Estimated by a model fitted to DFT

Compound, Space group, Case, Theory, Remark, Result
"hafnon, HfSiO4", -, nearest-neighbor pair of a Mg_Hf substitution and substitutional Ge on the Si sublattice, surrogate HSE06, -, binding energy for Ge_Si(0) + Mg_Hf(-1) → Ge_Si–Mg_Hf(-1) 0.32 eV
alpha-quartz SiO2, -, N replacing an O atom next to a Sb_Si substitution, surrogate HSE06, -, neutral binding energy 3.67 eV
β-Si3N4, -, Zr atom occupying a Si site beside Mg at a Si site, ML-predicted HSE06, shallow levels aren't counted, CBM-referenced depth of ε(-1/-2) 4.26 eV
4H-SiC, -, gold replacing a carbon atom paired with interstitial sodium, ML-predicted HSE06, shallow levels aren't counted, +1/0 level below the conduction band minimum 2.09 eV
cuprite Cu2O, -, B on Cu's site next to Be on Cu's site, estimated HSE06, -, binding energy (positive if they attract) (Fermi level at mid-gap) 0.12 eV
wurtzite GaN, P63mc, "Ti on Ga's site next to interstitial vanadium (V, which isn't a vacancy)", ML-estimated HSE06, shallow levels aren't counted, E_CBM - E(+1/0) 0.48 eV
α-Al2O3, -, +2 state of vacancy-assisted C on O sites (with V_O), ML-estimated r2SCAN, -, migration energy 2.4 eV
polar orthorhombic HfO2, -, lanthanum at a hafnium site next to interstitial chromium, surrogate HSE06, -, binding energy (positive if they attract) (La_Hf(-1) + Cr_i(0) → La_Hf–Cr_i(-1)) 0.38 eV
Si-I, -, vacancy of Si next to interstitial Ni, surrogate HSE06, -, binding energy when E_F lies at mid-gap 1.34 eV
zinc-blende ZnS, -, nearest-neighbor pair of a Zn interstitial and Si at a Zn site, ML-estimated HSE06, -, binding energy with the Fermi level at the valence band's top -1.67 eV
cubic BAs, F-43m, W substituting for B immediately neighbouring the B monovacancy, surrogate HSE06, shallow levels aren't counted, transition level above valence band (+2/+1) 0.23 eV
"Hf0.5Zr0.5O2 in hafnia's polar orthorhombic form, with Hf and Zr in alternate (001) planes", -, H interstitial immediately neighbouring B occupying one Zr site, estimated HSE06, -, neutral complex dissociation energy 5.39 eV
diamond, -, Si occupying one C site adjacent to the Be interstitial, estimated HSE06, shallow levels aren't counted, transition level above valence band (+1/0) 3.26 eV
monoclinic ZrO2, -, Li in place of one Zr atom paired with the O vacancy, ML-HSE06, -, binding energy (attraction positive) for Li_Zr(0) + v_O(+2) → Li_Zr–v_O(+2) 1.2 eV
wurtzite AlN, -, Be_Al-Sr_Al pair, surrogate HSE06, shallow levels aren't counted, 0/-1 ionization level above the VBM 1.28 eV
MgO, Fm-3m, "diffusing Cr interstitials in charge state 0, rock-salt", ML-r2SCAN, -, diffusion barrier 0.48 eV
ZnTe, F-43m, "migration of interstitial hydrogen, zinc-blende, charge +1", surrogate HSE06, -, kinetic barrier to long-range diffusion 0.5 eV
rhombohedral LaAlO3, R-3c, S_O substitution paired with zinc in place of one lanthanum atom, estimated HSE06, shallow levels aren't counted, (+5/+3) level measured from the valence band maximum 0.71 eV
bixbyite Y2O3, -, Sc on Y's site next to Ti on Y's site, surrogate HSE06, shallow levels aren't counted, location of ε(+1/0) above the valence band edge 3.81 eV
Mo, Im-3m, "vacancy-assisted As on Mo sites (with V_Mo), bcc", ML-estimated r2SCAN, -, migration barrier 1.54 eV
wurtzite ZnO, -, complex of a C_O substitution and a Mg atom occupying a Zn site, ML-HSE06, -, binding energy of the complex formed via C_O(0) + Mg_Zn(0) → C_O–Mg_Zn(0) -0.35 eV
bcc Nb, -, Al_Nb with a neighbouring V_Nb, estimated r2SCAN, -, migration barrier 0.97 eV
rutile TiO2, -, V_O-Be_i complex, ML-HSE06, -, fixed-charge binding energy for v_O(+2) + Be_i(+2) → v_O–Be_i(+4) 0.08 eV
zinc-blende GaAs, -, magnesium at a gallium site beside substitutional gallium on the arsenic sublattice, ML-estimated HSE06, -, binding energy with the Fermi level at the conduction band's bottom -0.95 eV
bixbyite In₂O₃, -, defect pair of a missing O atom and vanadium in an interstitial position, estimated HSE, -, "association energy ((v(O)-vanadiumᵢ)•••• from v(O)•• + vanadiumᵢ••, positive means attraction) -1.06 eV"
zinc-blende InP, F-43m, Mn on the In sublattice with substitutional Mn on the In site as its nearest neighbour, ML-predicted HSE06, shallow levels aren't counted, ε(0/-1) − E_V 0.59 eV
litharge-type SnO, -, complex of substitutional sodium on the tin sublattice and a beryllium interstitial, ML-estimated HSE06, -, binding energy at E_F = the conduction band's bottom 0.9 eV
ceria (CeO2), -, C in place of one O atom paired with In on the Ce site, estimated HSE06, shallow levels aren't counted, E(-2/-3) − E_VBM 3.02 eV
Sc2O3, Ia-3, "boron migration by the interstitial mechanism, bixbyite, charge -1", ML-predicted HSE06, -, migration enthalpy 1.88 eV
β-Ga2O3, C2/m, Na on Ga's site next to Ti on Ga's site, surrogate HSE06, -, binding energy (positive if they attract) (Na_Ga(-1) + Ti_Ga(+1) → Na_Ga–Ti_Ga(0)) 0.83 eV
bulk 2H-WSe2, -, substitutional Al on the W site immediately neighbouring the O_i defect, ML-HSE06, shallow levels aren't counted, 0/-1 level relative to the VBM 0.32 eV
cubic BN, -, O_N-Sr_B pair, ML-estimated HSE06, -, binding energy (positive if they attract) (O_N(+1) + Sr_B(+1) → O_N–Sr_B(+2)) 1 eV